formula	functional	remark	electron barrier height [eV]
LaSi/AlN(0001) Schottky contact	ML-r2SCAN with HSE06 band edges	this method failed a lab check	1.98
Ni4B3 on diamond(111)	ML-r2SCAN with HSE06 band edges	this method failed a lab check	4.44
Co/Si(111) Schottky contact	ML-r2SCAN with HSE06 band edges	this method failed a lab check	0.60
HfH2/Cd2SeTe(001) Schottky contact	ML-r2SCAN with HSE06 band edges	this method failed a lab check	-0.14
ScB2/4H-SiC(000-1) Schottky contact	ML-r2SCAN with HSE06 band edges	this method failed a lab check	0.75
AuSb2/SiGe(100) Schottky contact	ML-r2SCAN with HSE06 band edges	this method failed a lab check	0.74
ZrCr2/AlSb(001) Schottky contact	ML-r2SCAN with HSE06 band edges	this method failed a lab check	0.90
AgZn/AlGaAs2(110) Schottky contact	ML-r2SCAN with HSE06 band edges	this method failed a lab check	1.10
Sc3Si5/6H-SiC(0001) Schottky contact	ML-r2SCAN with HSE06 band edges	this method failed a lab check	0.92
YSe/AlP(110) Schottky contact	ML-r2SCAN with HSE06 band edges	this method failed a lab check	0.78
V3Pt/H-terminated diamond(111) Schottky contact	ML-r2SCAN with HSE06 band edges	this method failed a lab check	4.47
Nb3Ir/Si(111) Schottky contact, with Ir segregated at the interface	ML-r2SCAN with HSE06 band edges	this method failed a lab check	0.52
CuGa2/β-Ga2O3(001) Schottky contact	ML-r2SCAN with HSE06 band edges	this method failed a lab check	0.83
Ti2Ga/Si(111) Schottky contact	ML-r2SCAN with HSE06 band edges	this method failed a lab check	0.32
VH2 on Si(110), with segregated Te	ML-r2SCAN with HSE06 band edges	this method failed a lab check	0.14
Zr3Ga2 on α-Ga2O3(0001)	ML-r2SCAN with HSE06 band edges	this method failed a lab check	0.08